Machine-learning estimates, not calculations

- tetragonal TiSrO₃, complex formed by Cl at the O position and Si at the Sr position (Cl_O–Si_Sr): estimated HSE06 hybrid DFT (remark: shallow levels aren't counted) transition level above valence band (+3/+1) 3.01 eV